Rough figures, taken from calculations and perturbed at random.

The entry for ZnTe/Al0.0625Ga0.9375Sb on InAs(110) (remark: this method failed a lab check: barrier for electrons) records the approximate HSE06 with spin–orbit coupling ΔEc (Al0.0625Ga0.9375Sb relative to ZnTe) as about -0.8 eV.
The table lists the approximate DFT-HSE06 metastable double acceptor level (−/2−) below Ec for a Cd atom occupying a Ga lattice site neighboring the H interstitial (Cd_Ga–H_i) in gallium(III) phosphide as 0.9 eV.
In the case of a B atom occupying a Si lattice site neighboring antisite C on the Si sublattice (B_Si–C_Si) in 4H-silicon carbide (P63mc, hexagonal), the donor level (+/0) above Ev from approximate DFT-r2SCAN is -0.1 eV.
Next is a F atom occupying an O lattice site neighboring a F atom occupying an O lattice site (F_O–F_O) in tetragonal zirconium orthosilicate (I41/amd, tetragonal) (remark: F_O–F_O(0) has rearranged away from the named sites; the host may rearrange around F_O–F_O(0)), where approximate DFT-HSE06 puts the metastable donor level (+/0) above Ev at 4.24 eV.
Estimated upper bound to the energy barrier for migration in three dimensions for vacancy-assisted diffusion of substitutional Cl on O sites in monoclinic zirconium dioxide (P21/c, monoclinic, 1+ charge state) (remark: At the highest saddle the closed shell isn't the lowest electronic state) (approximate DFT-r2SCAN): about 2.59 eV.
The table lists the approximate DFT-HSE06 double donor level (2+/+) below Ec for a Ca atom occupying a Hf lattice site neighboring a Lu atom occupying a Hf lattice site (Ca_Hf–Lu_Hf) in baddeleyite-type hafnia (remark: the host may rearrange around Ca_Hf–Lu_Hf(+2); the host may rearrange around Ca_Hf–Lu_Hf(+1)) as 5.32 eV.
[approximate DFT-HSE06] The migration barrier in all three dimensions for diffusion of interstitial Hf in silicon (1+ charge state, unpaired electrons: 3) (remark: If the spin changes on the way, to 1 unpaired electrons, the barrier in r2SCAN could be as low as 2.18 eV; If the spin changes on the way, to 1 unpaired electrons, the barrier in HSE06 could be as low as 2.21 eV) is about 2.42 eV.
For a system consisting of a C atom occupying a P lattice site neighboring a Mg atom occupying an In lattice site (C_P–Mg_In) in indium(III) phosphide, the approximate DFT-r2SCAN double acceptor level (−/2−) above Ev is about 1.0 eV.
For a system consisting of Ba0.5Sr0.5ZrO3/YLuO3 on YLuO3(001), the approximate dielectric-dependent hybrid with spin–orbit coupling ΔEv (Ba0.5Sr0.5ZrO3 relative to YLuO3) is about -0.77 eV.
